Ba3SrCa2Ni6Ru12 (P-42m, no. 111) by ML-r2SCAN → perceptual lightness L* 80
CdGa2Se2S2 (C2) by ML-r2SCAN → vibrational zero-point energy 34 meV/atom
Co2GeNb2 (C2/m) by ML-r2SCAN → D(EF) 0.60 per eV per atom
AgTl2CrF6 (Fm-3m, no. 225) by ML-r2SCAN+U shifted to the HSE06 gap → optical absorption edge at 1 μm⁻¹ (direct transitions only) 4.5 eV
In7AsP6 (P-42m, no. 111) by ML-r2SCAN → largest longitudinal open-circuit electric field per unit uniaxial stress 4 mV m/N
La5PdGa2 (Pbam, no. 55) by ML-r2SCAN → perceptual lightness L* 81
C4H10N2O (C2, no. 5) by ML-r2SCAN+rVV10 → elastic tensor component C33 26 GPa
PdAuGa2 (C2/m, no. 12) by ML-r2SCAN → visible light transmittance of a 10 nm film 31 %